## tetragonal Ca$_{2}$CoSc$_{4}$Si$_{2}$ [I4/mmm]
ML-r²SCAN results
wavelength (dip in reflectance): 491 nm

## hexagonal KPt$_{3}$O$_{8}$ [P6$_{3}$mc]
ML-r²SCAN results
wavelength (dip in reflectance): 645 nm

## orthorhombic Mn$_{2}$GaB$_{2}$ [Cmmm]
ML-r²SCAN results
wavelength (dip in reflectance): 520 nm

## tetragonal CaNi$_{2}$Sb$_{2}$ [I4/mmm]
ML-r²SCAN results
wavelength (dip in reflectance): 474 nm